{"compound": "amorphous Si0.65B0.35O0.801N0.683", "method": "ML-r2SCAN+rVV10", "remark": "a learned potential made the glass", "formation energy [eV per atom]": -1.89}
{"compound": "amorphous Co40Fe39B21 (at.%)", "method": "ML-DFT-r2SCAN", "remark": "a learned potential made the glass", "formation energy [eV per atom]": 0.01}
{"compound": "amorphous B82Si8H5C5 (ρ = 2.463 g/cm³)", "method": "ML-r2SCAN+rVV10", "remark": "a learned potential made the glass", "formation energy [eV per atom]": 0.25}
{"compound": "amorphous Si56H44 (ρ = 1.885 g/cm³)", "method": "ML-r2SCAN+rVV10", "remark": "a learned potential made the glass", "formation energy [eV per atom]": 0.18}
{"compound": "amorphous Si51Al49 oxynitride with 9% N", "method": "ML-r2SCAN+rVV10", "remark": "a learned potential made the glass", "formation energy [eV per atom]": -2.85}
{"compound": "amorphous Fe43Ta38Si9B10 (at.%)", "method": "ML-DFT-r2SCAN", "remark": "a learned potential made the glass", "formation energy [eV per atom]": -0.02}
{"compound": "amorphous Si98Ti2 oxynitride with 83% N", "method": "ML-r2SCAN+rVV10", "remark": "a learned potential made the glass", "formation energy [eV per atom]": -1.36}
{"compound": "amorphous (HfO2)0.969(Ta2O5)0.031", "method": "ML-r2SCAN+rVV10", "remark": "a learned potential made the glass", "formation energy [eV per atom]": -3.70}
{"compound": "amorphous Si26.6Al6.7Mg1.8O65", "method": "ML-r2SCAN+rVV10", "remark": "a learned potential made the glass", "formation energy [eV per atom]": -2.99}
{"compound": "amorphous (Y2O3)0.342(SiO2)0.523(MgO)0.134", "method": "ML-r2SCAN+rVV10", "remark": "a learned potential made the glass", "formation energy [eV per atom]": -3.46}
{"compound": "amorphous (SnO2)0.736(Ga2O3)0.099(HfO2)0.165", "method": "ML-r2SCAN+rVV10", "remark": "a learned potential made the glass", "formation energy [eV per atom]": -2.08}
{"compound": "amorphous (HfO2)0.76(La2O3)0.061(ZrO2)0.123(Al2O3)0.056", "method": "ML-r2SCAN+rVV10", "remark": "a learned potential made the glass", "formation energy [eV per atom]": -3.70}
{"compound": "amorphous (ZrO2)0.844(Ta2O5)0.156", "method": "ML-r2SCAN+rVV10", "remark": "a learned potential made the glass", "formation energy [eV per atom]": -3.48}
{"compound": "amorphous C52Si27H21 (ρ = 2.322 g/cm³)", "method": "ML-r2SCAN+rVV10", "remark": "a learned potential made the glass", "formation energy [eV per atom]": 0.26}
{"compound": "amorphous Si0.96B0.04O0.869N0.74", "method": "ML-r2SCAN+rVV10", "remark": "a learned potential made the glass", "formation energy [eV per atom]": -1.96}
{"compound": "amorphous Ga15Ge9S65Se11", "method": "ML-r2SCAN+rVV10", "remark": "a learned potential made the glass", "formation energy [eV per atom]": -0.26}
{"compound": "amorphous (SnO2)0.64(ZnO)0.2(HfO2)0.16", "method": "ML-r2SCAN+rVV10", "remark": "a learned potential made the glass", "formation energy [eV per atom]": -2.05}
{"compound": "amorphous Nb60Ti23B17 (at.%)", "method": "ML-DFT-r2SCAN", "remark": "a learned potential made the glass", "formation energy [eV per atom]": -0.02}
{"compound": "amorphous Hf32H68 at 2.229 g/cm³", "method": "ML-r2SCAN+rVV10", "remark": "a learned potential made the glass", "formation energy [eV per atom]": -0.70}
{"compound": "amorphous (Al2O3)0.274(SiO2)0.446(ZrO2)0.28", "method": "ML-r2SCAN+rVV10", "remark": "a learned potential made the glass", "formation energy [eV per atom]": -3.19}
{"compound": "amorphous (SiO2)0.54(SrO)0.28(MgO)0.18", "method": "ML-r2SCAN+rVV10", "remark": "a learned potential made the glass", "formation energy [eV per atom]": -3.13}
{"compound": "amorphous Si74Y15P11 oxide", "method": "ML-r2SCAN+rVV10", "remark": "a learned potential made the glass", "formation energy [eV per atom]": -3.02}
{"compound": "amorphous Ta44Hf28Ba28 oxide", "method": "ML-r2SCAN+rVV10", "remark": "a learned potential made the glass", "formation energy [eV per atom]": -3.36}
{"compound": "amorphous Ga58Zr18Sr14Y10 oxide", "method": "ML-r2SCAN+rVV10", "remark": "a learned potential made the glass", "formation energy [eV per atom]": -2.68}